Surrogate-model predictions

## In (101)/Ag₃Sn (021)
estimated r²SCAN+rVV10 results
work of separation W_sep: 1.27 J/m²

## CaZrO₃ (100)/Ga₂AsP (100) [zincblende (110)]
estimated r²SCAN+rVV10 results
work of separation W_sep: 1.4 J/m²

## IrSi (010)/Bi₂Ru₂O₇ (111)
estimated r²SCAN+rVV10 results
work of separation W_sep: 2.75 J/m²

## FeSi (110)/Th₃P₄ (110)
estimated r²SCAN+rVV10 results
work of separation W_sep: 2.83 J/m²

## RuSb₂ (010)/Ca₃SnO (110)
estimated r²SCAN+rVV10 results
work of separation W_sep: 1.35 J/m²

## PdGa (100)/rhombohedral Al₂O₃ (01-12)
estimated r²SCAN+rVV10 results
remark: this method failed a lab check: work of separation
work of separation W_sep: 1.22 J/m²

## RuO₂ (110)/ZnTe (100)
estimated r²SCAN+rVV10 results
remark: this method failed a lab check: work of separation
work of separation W_sep: 0.97 J/m²

## La (001)/Nb₂O₅ (110)
estimated r²SCAN+rVV10 results
remark: this method failed a lab check: a work of adhesion's change between two substrates
work of separation W_sep: 2.66 J/m²

## Ni₂Ge (100)/SrMg (100)
estimated r²SCAN+rVV10 results
work of separation W_sep: 2.21 J/m²

## GdNbO₄ (010)/Ag₂BaSnSe₄ (001)
estimated r²SCAN+rVV10 results
work of separation W_sep: 0.55 J/m²

## Ca(111) on KBr(001) (rock salt structure)
estimated r²SCAN+rVV10 results
remark: this method failed a lab check: a work of adhesion's change between two substrates
work of separation W_sep: 0.22 J/m²

## Pm-3m Pd3Sn(100) on P6/mmm YCu5(10-10)
estimated r²SCAN+rVV10 results
work of separation W_sep: 3.77 J/m²